Surrogate-model predictions

Within surrogate r²SCAN+rVV10, P42/nmc Nb4O5(100) on P4/mmm MnAl(001) is found to have a work of separation per unit area of 3.34 J/m2.
Pt$_2$Si(101) with a Cu(111) overlayer was studied in surrogate r²SCAN+rVV10, where its work of separation per unit area equals 2.94 J/m2.
Pt3Sn(111) on WO2(111) (tugarinovite structure) was studied in surrogate r²SCAN+rVV10 (remark: this method has passed no lab check, and failed one on pairs that react), where its interface separation energy equals 1.83 J/m2.
Within surrogate r²SCAN+rVV10, P42/mnm IrO2(110) on Pm-3m NiAl(110) is found to have a work of separation per unit area of 3 J/m2.
Within surrogate r²SCAN+rVV10, MnBi(10$\bar{1}$0) with a LaPd$_3$(100) overlayer is found to have a work of separation per unit area of 2.4 J/m2.
Within surrogate r²SCAN+rVV10, rhombohedral LaAlO$_3$(0001) with a NdHg(111) overlayer (remark: this method failed a lab check: work of separation) is found to have a work of separation per unit area of 1.42 J/m2.
Within surrogate r²SCAN+rVV10, P63mc Ru7B3(11-20) on P63/mmc MoTe2(0001) (remark: this method failed a lab check: work of separation) is found to have a work of separation per unit area of 1.53 J/m2.
Nb$_2$Se$_3$(10$\bar{1}$) with a Be(10$\bar{1}$0) overlayer was studied in surrogate r²SCAN+rVV10, where its work of separation per unit area equals 0.82 J/m2.
CoB(110) with a body-centered cubic W(100) overlayer was studied in surrogate r²SCAN+rVV10, where its work of separation per unit area equals 5.7 J/m2.
P4/mmm BaNb7O9(001) on I4/mmm Ca2ZnN2(001) was studied in surrogate r²SCAN+rVV10 (remark: this method failed a lab check: work of separation), where its work of separation per unit area equals 1.27 J/m2.
Within surrogate r²SCAN+rVV10, InN(10$\bar{1}$0) with a Nd$_2$O$_2$Se(0001) overlayer is found to have a work of separation per unit area of 1.19 J/m2.
C2/m SrBi2O4(100) on I-42d CuAlTe2(110) was studied in surrogate r²SCAN+rVV10, where its work of separation per unit area equals 0.88 J/m2.